# Predictions of a model fitted to DFT for real and hypothetical materials

Calculations on ZnxCd1−xSe (x = 0.375)/MgSe1−xTex (x = 0.125), coherently strained to (001)-oriented InP with ML-HSE06 + SOC (remark: this method failed a lab check) yield a valence band discontinuity ΔEv (positive if higher in Zn0.375Cd0.625Se) of 0.40 eV.

With ML-HSE06 + SOC, we obtain for Hg0.3125Mg0.6875Se0.75Te0.25/GaSb, coherently strained to (001)-oriented GaSb (remark: this method failed a lab check) a valence band discontinuity ΔEv (positive if higher in Hg0.3125Mg0.6875Se0.75Te0.25) of -1.35 eV.

Calculations on GaAs1−xSbx (x = 0.8125)/In0.125Al0.875As0.125Sb0.875, coherently strained to (001)-oriented InP with ML-HSE06 + SOC (remark: this method failed a lab check) yield a valence band discontinuity ΔEv (positive if higher in GaAs0.1875Sb0.8125) of 0.29 eV.

With ML-HSE06 + SOC, we obtain for In0.6875Ga0.3125As0.1875P0.8125/AlxGa1−xP (x = 0.375), coherently strained to (001)-oriented GaAs (remark: this method failed a lab check) a valence band discontinuity ΔEv (positive if higher in In0.6875Ga0.3125As0.1875P0.8125) of 0.25 eV.

With ML-HSE06 + SOC, we obtain for Al0.0625Ga0.9375As0.25Sb0.75/HgxMg1−xSe (x = 0.25), coherently strained to (001)-oriented InP (remark: this method failed a lab check) a valence band discontinuity ΔEv (positive if higher in Al0.0625Ga0.9375As0.25Sb0.75) of 1.76 eV.

With ML-HSE06 + SOC, we obtain for Ge/InxGa1−xAs (x = 0.875), coherently strained to (001)-oriented GaAs (remark: this method failed a lab check) a valence band discontinuity ΔEv (positive if higher in Ge) of 0.24 eV.

With ML-HSE06 + SOC, we obtain for Al0.375Ga0.625As0.875P0.125/InxAl1−xP (x = 0.375), coherently strained to (001)-oriented Al0.75Ga0.25As (remark: this method failed a lab check) a valence band discontinuity ΔEv (positive if higher in Al0.375Ga0.625As0.875P0.125) of 0.55 eV.

Calculations on In0.9375Ga0.0625As0.625P0.375/AlAs on GaAs(001) with ML-HSE06 + SOC (remark: this method failed a lab check) yield a valence band discontinuity ΔEv (positive if higher in In0.9375Ga0.0625As0.625P0.375) of 0.67 eV.

Calculations on AlAs1−xPx (x = 0.3125)/In0.375Al0.5625Ga0.0625P, coherently strained to (001)-oriented GaAs with ML-HSE06 + SOC (remark: this method failed a lab check) yield a valence band discontinuity ΔEv (positive if higher in AlAs0.6875P0.3125) of 0.12 eV.

Calculations on Hg0.4375Cd0.5625S/InP on InP(001) with ML-HSE06 + SOC (remark: this method failed a lab check) yield a valence band discontinuity ΔEv (positive if higher in Hg0.4375Cd0.5625S) of -0.48 eV.

Calculations on ZnS1−xTex (x = 0.6875)/In0.5Al0.5As0.25P0.75, coherently strained to (110)-oriented GaAs with ML-HSE06 + SOC (remark: this method failed a lab check) yield a valence band discontinuity ΔEv (positive if higher in ZnS0.3125Te0.6875) of 0.43 eV.

Calculations on In0.125Al0.75Ga0.125N/GaN, coherently strained to (10−10)-oriented In0.125Ga0.875N with ML-HSE06 + SOC (remark: this method failed a lab check) yield a valence band discontinuity ΔEv (positive if higher in In0.125Al0.75Ga0.125N) of -0.33 eV.

With ML-HSE06 + SOC, we obtain for AlxGa1−xAs (x = 0.1875)/MgS, coherently strained to (001)-oriented GaP0.5Sb0.5 (remark: this method failed a lab check) a valence band discontinuity ΔEv (positive if higher in Al0.1875Ga0.8125As) of 2.41 eV.

With ML-HSE06 + SOC, we obtain for Si0.09375Ge0.90625/GaP on Si0.5Ge0.5(110) (remark: this method failed a lab check) a valence band discontinuity ΔEv (positive if higher in Si0.09375Ge0.90625) of 1.01 eV.

With ML-HSE06 + SOC, we obtain for MgSe1−xTex (x = 0.1875)/Cd0.6875Mg0.3125Se0.9375Te0.0625, coherently strained to (001)-oriented ZnTe (remark: this method failed a lab check) a valence band discontinuity ΔEv (positive if higher in MgSe0.8125Te0.1875) of -0.25 eV.

Calculations on InxGa1−xAs (x = 0.5)/In0.125Ga0.875As0.5Sb0.5, coherently strained to (001)-oriented In0.25Ga0.75As with ML-HSE06 + SOC (remark: this method failed a lab check) yield a valence band discontinuity ΔEv (positive if higher in In0.5Ga0.5As) of -0.48 eV.

With ML-HSE06 + SOC, we obtain for AlAs1−xPx (x = 0.0625)/GaAs1−xPx (x = 0.25), coherently strained to (001)-oriented AlAs0.9375Sb0.0625 (remark: this method failed a lab check) a valence band discontinuity ΔEv (positive if higher in AlAs0.9375P0.0625) of -0.57 eV.

Calculations on In0.1875Ga0.8125As0.3125Sb0.6875/AlxGa1−xSb (x = 0.625), coherently strained to (001)-oriented In0.5625Ga0.4375P with ML-HSE06 + SOC (remark: this method failed a lab check) yield a valence band discontinuity ΔEv (positive if higher in In0.1875Ga0.8125As0.3125Sb0.6875) of 0.08 eV.

With ML-HSE06 + SOC, we obtain for In0.8125Ga0.1875As0.0625P0.9375/In0.5625Ga0.4375As0.75P0.25 on InP(001) (remark: this method failed a lab check) a valence band discontinuity ΔEv (positive if higher in In0.8125Ga0.1875As0.0625P0.9375) of -0.28 eV.

Calculations on In0.6875Al0.1875Ga0.125As/Si1−xGex (x = 0.46875), coherently strained to (110)-oriented GaAs with ML-HSE06 + SOC (remark: this method failed a lab check) yield a valence band discontinuity ΔEv (positive if higher in In0.6875Al0.1875Ga0.125As) of 0.00 eV.

With ML-HSE06 + SOC, we obtain for CdS/HgxZn1−xTe (x = 0.625), coherently strained to (110)-oriented In0.75Ga0.25Sb (remark: this method failed a lab check) a valence band discontinuity ΔEv (positive if higher in CdS) of -1.17 eV.

Calculations on In0.875Al0.125As0.8125Sb0.1875/AlxGa1−xAs (x = 0.1875), coherently strained to (001)-oriented GaAs with ML-HSE06 + SOC (remark: this method failed a lab check) yield a valence band discontinuity ΔEv (positive if higher in In0.875Al0.125As0.8125Sb0.1875) of 0.64 eV.

With ML-HSE06 + SOC, we obtain for InxGa1−xAs (x = 0.3125)/In0.5Ga0.5As0.625Sb0.375, coherently strained to (001)-oriented In0.25Al0.75Sb (remark: this method failed a lab check) a valence band discontinuity ΔEv (positive if higher in In0.3125Ga0.6875As) of -0.05 eV.

Calculations on AlxGa1−xN (x = 0.1875)/In0.0625Al0.1875Ga0.75N, coherently strained to (0001)-oriented GaN with ML-HSE06 + SOC (remark: this method failed a lab check) yield a valence band discontinuity ΔEv (positive if higher in Al0.1875Ga0.8125N) of -0.09 eV.